Q: What does ML-PBEsol+U give for nickel orthovanadate in P2_1/c (remark: without LO-TO splitting)?
A: The top zone-centre optical mode is 892 cm-1.

Task: estimate the ML-r2SCAN, from the Fermi surface result for Pt2Ga in P-62m.
Answer: average plasma frequency 4.2 eV

Task: estimate the ML-r²SCAN result for a neutral Pd vacancy in antiperovskite Fe3PdN (palladium chemical potential at its upper limit).
Answer: formation energy 1.8 eV

Task: estimate the ML-r²SCAN result for TiTa3Ge2 in C2/m.
Answer: ħω_p 2.6 eV

Q: What does an ML model of a dielectric-dependent hybrid + spin-orbit coupling give for CaSnTe3/PbHfO3 on La0.5Y0.5Sc0.75Lu0.25O3(001) (remark: this method failed a lab check)?
A: The valence band step from PbHfO3 to CaSnTe3 is -0.4 eV.

Q: What does ML-r2SCAN+rVV10 give for the (10-1) facet of Mg(NO3)3 in Cc?
A: The work function is 6.9 eV.

Q: What does ML-r²SCAN give for Al4GaSiN in Cmcm?
A: The ħω_p is 3.6 eV.

Task: estimate the ML-r2SCAN+rVV10 result for AlZr4Se8 in P-42m.
Answer: ħω_p 2.0 eV